Machine-learning estimates for real and hypothetical materials (not first-principles results)

ML-r2SCAN+rVV10 with HSE06 band edges gives Pt (001)/rock salt-structured NaCl (110) an electron barrier of 3.14 eV.
ML-r2SCAN+rVV10 with HSE06 band edges gives TiN(001) on LiAlO2(100) (γ-LiAlO2 structure) an electron barrier of 1.45 eV.
ML-r2SCAN+rVV10 with HSE06 band edges predicts that V (110)/rhombohedral perovskite-structured LaAlO3 (10−14) has an electron barrier of 1.05 eV.
ML-r2SCAN+rVV10 with HSE06 band edges gives Cd (0001)/lithiophosphate-structured Li3PO4 (010) an electron barrier of 4.28 eV.
ML-r2SCAN+rVV10 with HSE06 band edges gives Ir (111)/wolframite-structured ZnWO4 (010) an electron barrier of 0.87 eV.
ML-r2SCAN+rVV10 with HSE06 band edges gives Sb (0001)/bismite-structured Bi2O3 (010) an electron barrier of 1.54 eV.
ML-r2SCAN+rVV10 with HSE06 band edges gives Al (111)/rock salt-structured CaO (001) an electron barrier of 1.64 eV.
ML-r2SCAN+rVV10 with HSE06 band edges gives Ta (110)/β-NaFeO2-structured LiGaO2 (010) an electron barrier of 0.88 eV.
ML-r2SCAN+rVV10 with HSE06 band edges gives Co (0001)/lithiophosphate-structured Li3PO4 (110) an electron barrier of 4.71 eV.
ML-r2SCAN+rVV10 with HSE06 band edges gives V(110) on CaMoO4(001) (scheelite structure) an electron barrier of 0.57 eV.
ML-r2SCAN+rVV10 with HSE06 band edges predicts that Co (0001)/Sr-ended orthorhombic perovskite-structured SrZrO3 (010) has an electron barrier of 1.76 eV.
ML-r2SCAN+rVV10 with HSE06 band edges gives Ce (001)/thortveitite-structured Sc2Si2O7 (111) an electron barrier of 1.38 eV.
ML-r2SCAN+rVV10 with HSE06 band edges predicts that Al3Sc (111)/wurtzite-structured BeO (11−20) has an electron barrier of 4.63 eV.
ML-r2SCAN+rVV10 with HSE06 band edges gives Pd (001)/rutile-structured MgF2 (110) an electron barrier of 3.41 eV.
ML-r2SCAN+rVV10 with HSE06 band edges predicts that Cd (0001)/orthorhombic perovskite-structured LaScO3 (010) has an electron barrier of 2.56 eV.
ML-r2SCAN+rVV10 with HSE06 band edges predicts that Ni(111) on CaWO4(001) (scheelite structure) has an electron barrier of 1.36 eV.